Estimates, from a fitted model

For each compound: ML-estimated nanoindentation hardness [HV]; ML-estimated thermal conductivity [W/m·K]; ML-estimated bulk modulus [gigapascals]; ML-estimated shear modulus μ [gigapascals]
CI0.6Cl3.4 | 75 1.2 7.6 4.07
Gd3Al7O15 | 1408 6.2 170 105
PtSb0.57Bi1.215Ga0.135 | 438 1.1 110 34.0
Cr0.08Bi2.84Pb0.02Te1.01Se1.73S0.32 | 99 0.46 43 18.3
V0.7Ti0.3C | 3578 29 270 206
Ru0.97Rh0.03S1.97 | 1857 18 190 130
Tl4GeS3 | 75 0.55 23 10.1
GdH4S2NO8 | 265 1.8 47 19.8
Na0.9Pt0.1 | 32.0 72 11 3.90
Dy3Al2S7 | 411 1.5 69 31.6
KAlSi | 307 6.5 35 23.4
Zr0.53Ta0.47B2 | 2118 100 270 242
V5Ga | 614 10 160 68
Nb7Pt6 | 730 19 250 110
SiP2As3 | 407 4.8 37 25.7
RhNi3 | 125 90 200 84
Ca0.7La0.3Fe0.702Pd0.298As2 | 486 1.3 77 40.4
Co1.9Cr0.1FeGe [Fm-3m, no. 225] | 618 43 210 78
AlB2-type calcium diboride | 1459 59 120 93
Nb2P0.4As0.6C | 630 28 220 132
TiB12 | 3344 48 230 198
Er6CoTe1.25Se0.75 | 346 1.0 63 32.1
Bi1.5Sb0.5Pt | 509 2.3 120 39.2
YTlS2 [R-3m, no. 166] | 188 1.5 49 26.9
AlGaSeS | 201 6.2 32 19.0
Hg2SnS4 [P21/m] | 129 0.80 34 15.1
NdSi2P2 | 681 7.5 80 51
Sn0.9As0.1 | 109 18 48 17.6
B12Mo | 3008 46 240 211
AlVO4 | 1073 4.4 120 68
Fe12Sb5 [R3] | 374 7.0 90 39.9
Ti2Al0.8Sn0.2C | 555 31 140 109